Estimated by a model fitted to DFT

Task: estimate the ML-r²SCAN+rVV10 result for tetragonal TaAs(103)/Ruddlesden-Popper Ba2ZrS4(110) (remark: this method failed a lab check: work of separation).
Answer: work of separation (WoS) 0.78 J/m²

Q: What does ML-r²SCAN+rVV10 give for Fd-3m LaNi2(100) on Pm-3m TiTc(111)?
A: The work of separation (WoS) is 3.53 J/m².

Task: estimate the ML-r²SCAN+rVV10 result for tetragonal CuAl2(110)/β-Zr2N2S(0001) (remark: this method failed a lab check: work of separation).
Answer: work of separation (WoS) 1.41 J/m²

Task: estimate the ML-r²SCAN+rVV10 result for Fm-3m Co2MnAl(100) on Pm-3m PrCd(110).
Answer: work of separation (WoS) 2.84 J/m²

Task: estimate the ML-r²SCAN+rVV10 result for cubic Rb2PtCl6(111)/hexagonal MoTe2(0001).
Answer: work of separation (WoS) 0.29 J/m²

Q: What does ML-r²SCAN+rVV10 give for cubic Fe(100)/tetragonal PdHg(110)?
A: The work of separation (WoS) is 2.53 J/m².

Q: What does ML-r²SCAN+rVV10 give for cubic Pd3Sn(110)/tetragonal W2B(001)?
A: The work of separation (WoS) is 4.31 J/m².

Task: estimate the ML-r²SCAN+rVV10 result for CsCl-type NdHg(110)/tetragonal CuInS2(110) (remark: this method failed a lab check: work of separation).
Answer: work of separation (WoS) 1.97 J/m²

Q: What does ML-r²SCAN+rVV10 give for Fm-3m PtIn2(110) on Cmcm HfGe2(001)?
A: The work of separation (WoS) is 1.8 J/m².

Q: What does ML-r²SCAN+rVV10 give for hexagonal AlN(10-10)/P-AuBr(001)?
A: The work of separation (WoS) is 0.37 J/m².

Q: What does ML-r²SCAN+rVV10 give for cubic Ir(110)/cubic LiZn(111)?
A: The work of separation (WoS) is 3.92 J/m².

Task: estimate the ML-r²SCAN+rVV10 result for P63/mmc VP(10-10) on Fm-3m TaC(100).
Answer: work of separation (WoS) 1.24 J/m²

Q: What does ML-r²SCAN+rVV10 give for cubic Rb3AuO(110)/hexagonal NaO(10-10)?
A: The work of separation (WoS) is 0.75 J/m².

Task: estimate the ML-r²SCAN+rVV10 result for Pt3Sn(111)/Sr2TiO4(001) (remark: this method failed a lab check: a work of adhesion's change between two substrates).
Answer: interfacial cleavage energy 1.04 J/m²

Task: estimate the ML-r²SCAN+rVV10 result for Al(111)/C54-type TiSi2(001) (remark: this method has passed no lab check, and failed one on pairs that react).
Answer: interfacial cleavage energy 2.4 J/m²

Q: What does ML-r²SCAN+rVV10 give for orthorhombic PtSi(011)/tetragonal TiAl3(001)?
A: The work of separation (WoS) is 2.89 J/m².

Task: estimate the ML-r²SCAN+rVV10 result for cubic Si(110)/cubic PbTiO3(100).
Answer: work of separation (WoS) 1.67 J/m²

Q: What does ML-r²SCAN+rVV10 give for hexagonal SrAg5(10-10)/hexagonal Hf(0001)?
A: The work of separation (WoS) is 2.63 J/m².

Task: estimate the ML-r²SCAN+rVV10 result for P21/m NbSe3(001) on I4/mcm Ba3SiO5(001) (remark: this method failed a lab check: work of separation).
Answer: work of separation (WoS) 0.64 J/m²

Task: estimate the ML-r²SCAN+rVV10 result for cubic ScAl3(111)/P-AuBr(001) (remark: this method failed a lab check: work of separation).
Answer: work of separation (WoS) 0.54 J/m²

Task: estimate the ML-r²SCAN+rVV10 result for L12 NbIr3(100)/L12 VIr3(110).
Answer: work of separation (WoS) 6.11 J/m²

Q: What does ML-r²SCAN+rVV10 give for orthorhombic Sr2Ta2O7(010)/hexagonal SrIn2P2(10-10)?
A: The work of separation (WoS) is 0.61 J/m².

Task: estimate the ML-r²SCAN+rVV10 result for bcc Ta(110)/monoclinic Ta2O5(111) (remark: this method failed a lab check: work of separation).
Answer: work of separation (WoS) 2.55 J/m²

Task: estimate the ML-r²SCAN+rVV10 result for Fm-3m Ag(111) on Cmcm YGe(111).
Answer: work of separation (WoS) 1.68 J/m²